| Compound | Space group | Case | Method | Remark | Result |
|---|---|---|---|---|---|
| I41/amd BaCu2O2 (112) with a Fm-3m Pd (100) overlayer | - | - | ML-r2SCAN+rVV10 with HSE06 band edges | this method failed a lab check | electron barrier height 1.4 eV |
| monoclinic Hf2TaTe6(131) | C2/m, no. 12 | - | ML-DFT (r2SCAN) | - | specific surface energy 0.2 J/m2 |
| orthorhombic ordered Ga0.2Al0.8Sb | Imm2, no. 44 | Mg_Al center | ML-r2SCAN+rVV10 with HSE06 band edges | further charges may be stable | acceptor level (0/-) above Ev 0.0 eV |
| Ba0.5Pb0.5Hf0.75Ti0.25O3/AgNbO3 heterostructure grown on KTaO3(001) | - | - | an ML model of a dielectric-dependent hybrid with spin–orbit coupling | this method failed a lab check | conduction-band edge of the second layer above that of the first layer -1.3 eV |